Machine-learning estimates for possibly hypothetical materials (not simulated directly):

K₂O₁₂P₄Sr in I4̄, no. 82, substitutional F on the O site, at the chemical potential limit most favorable to the defect by ML-r²SCAN with HSE06 band edges (remark: further charges may be stable) -> formation energy with Fermi level in mid gap 0.95 eV
ScAlCO in P63mc, Li on Al's site, in the growth that favours it most by ML-r²SCAN with HSE06 band edges (remark: further charges may be stable) -> formation energy with Fermi level in mid gap 2.54 eV
OSr in Fm3̄m, no. 225, interstitial Sr, at the chemical potential limit most favorable to the defect by ML-r²SCAN with HSE06 band edges (remark: further charges may be stable) -> formation energy with Fermi level in mid gap 3.83 eV
GeLa₂MgO₆ in R3̄, no. 148, substitutional Pr on the La site, at the chemical potential limit most favorable to the defect by ML-r²SCAN with HSE06 band edges (remark: further charges may be stable) -> formation energy with Fermi level in mid gap 0.27 eV
GeO₃Sr in Pnma, no. 62, substitutional Li on the Sr site by an ML model of the study of a defect (r²SCAN, against HSE06's band edges, with one trapped carrier's self-interaction removed) (remark: further charges may be stable) -> defect's formation energy in mid-gap, under the growth that favours it 1.70 eV
Sc₂Se₃Te₃Y₂ in Pnma, no. 62, Se vacancy, at the chemical potential limit most favorable to the defect by ML-r²SCAN with HSE06 band edges (remark: further charges may be stable) -> formation energy with Fermi level in mid gap 1.36 eV
CsSSeY in Cc, no. 9, interstitial S, at the chemical potential limit most favorable to the defect by ML-r²SCAN+rVV10 with HSE06 band edges (remark: further charges may be stable) -> formation energy with Fermi level in mid gap 1.16 eV
O₅Sc₃ in Pc, no. 7, interstitial O, at the chemical potential limit most favorable to the defect by ML-r²SCAN with HSE06 band edges (remark: further charges may be stable) -> formation energy with Fermi level in mid gap 0.76 eV
C₅Ca₂Fe₂O₁₅ in P1, no. 1, C antisite on the Ca site by an ML model of the study of a defect (r²SCAN, against HSE06's band edges, with one trapped carrier's self-interaction removed) (remark: further charges may be stable) -> defect's formation energy in mid-gap, under the growth that favours it 2.75 eV
Nb₂PS₁₀ in P2₁2₁2, no. 18, substitutional As on the S site, at the chemical potential limit most favorable to the defect by ML-r²SCAN+rVV10 with HSE06 band edges (remark: further charges may be stable) -> formation energy with Fermi level in mid gap 1.29 eV
BaF₂ in Pnma, no. 62, substitutional At on the F site, at the chemical potential limit most favorable to the defect by ML-r²SCAN with HSE06 band edges (remark: further charges may be stable) -> formation energy with Fermi level in mid gap 2.43 eV
Gd₂O₇Zr₂ in P2₁/c, no. 14, interstitial O, at the chemical potential limit most favorable to the defect by ML-r²SCAN with HSE06 band edges (remark: further charges may be stable) -> formation energy with Fermi level in mid gap 0.10 eV
BaMgTe₂ in Pnma, no. 62, substitutional F on the Te site, at the chemical potential limit most favorable to the defect by ML-r²SCAN+rVV10 with HSE06 band edges (remark: further charges may be stable) -> formation energy with Fermi level in mid gap 0.78 eV
Sc₂Se₄Zn spinel, interstitial H atom by an ML model of the study of a defect (r²SCAN+rVV10, against HSE06's band edges) (remark: further charges may be stable) -> defect's formation energy in mid-gap, under the growth that favours it 1.36 eV
alpha-Ge₃N₄, interstitial Ge, at the chemical potential limit most favorable to the defect by ML-r²SCAN with HSE06 band edges (remark: further charges may be stable) -> formation energy with Fermi level in mid gap 3.16 eV
SrCaMg2Ge4O12 in I-4m2, Ge on Mg's site, in the growth that favours it most by ML-r²SCAN with HSE06 band edges (remark: further charges may be stable) -> formation energy with Fermi level in mid gap -0.32 eV